# ML estimates for known or invented materials (not calculations)

At the ML-DFT-r2SCAN level, Cu1 Ta3 (Cmmm) shows a saturation magnetic polarisation Js of 0.022 T.
According to ML-DFT-r2SCAN, La1 Li2 P1 Pd7 Si2 (P31m) has a reflectivity at 550 nm of 46.4 %.